Throughout this document, values are a machine-learned model's estimates of what the named functional would produce, not calculations or measurements. Some random noise has been added.

Estimated complex binding energy (sum of the two neutral formation energies minus that of the neutral pair) for the vanadium interstitial and a single Al interstitial in adjacent positions in the GaSb (F-43m) lattice (ML-predicted HSE06): 1.8 eV.
For reference, the ML-predicted HSE06 neutral complex binding energy for one vanadium atom in place of a host Be atom adjacent to a single Li interstitial in BeO is 1.0 eV.
The short answer is that the ML-predicted HSE06 neutral-state binding energy for substitutional Na on the Ca site and P at a site normally held by F side by side in fluorite CaF2 is about 2.6 eV.
Turning to one Se atom in place of a host O atom paired with interstitial Au at nearest-neighbour distance in α-quartz SiO2 (remark: all defects neutral), the ML-predicted HSE06 pair binding energy amounts to 0.4 eV.
For a system consisting of ZnS with one Co atom in an interstitial position sitting right next to Be occupying one Zn site (remark: all defects neutral), the ML-predicted HSE06 binding energy is about 1.0 eV.
The predicted pairwise binding energy for one Pt atom adsorbed on the sheet directly beside the Se_S substitutional defect in monolayer MoS2 (remark: all defects neutral), using ML-predicted HSE06, is about 0.5 eV.
Applied to a vacancy left by a missing Ga atom next to one S atom in place of a host Sb atom in GaSb (F-43m), ML-predicted HSE06 gives the pair binding energy (energy of the isolated neutral defects minus that of the neutral pair) as about 1.4 eV.
Property: defect-pair binding energy; system: the W monovacancy as a nearest neighbour of the Be-on-W substitution in bulk 2H-WS2 (remark: all defects neutral); ML-predicted HSE06 value: about 0.9 eV.
In ML-predicted HSE06, the binding energy associated with a pair of adjacent defects in wurtzite BeO comprising the H interstitial and an interstitial O atom (remark: all defects neutral) is about 4.2 eV.
Here the neutral-state binding energy for a defect pair in InGaZnO4 (P2/m) with Li at an interstitial site next to Br at a site normally held by O is given by ML-predicted HSE06 as -1.0 eV.
With ML-predicted HSE06, the pair binding energy (neutral charge states, negative if unbound) for a defect pair in SiC (F-43m) with S on the C sublattice next to the Ti interstitial is about 0.12 eV.
Next is the nearest-neighbour configuration of H occupying one O site and the H_O substitutional defect in zircon, ZrSiO4, where ML-predicted HSE06 puts the pair binding strength (energy by which the neutral pair lies below its separate neutral constituents) at -0.74 eV.
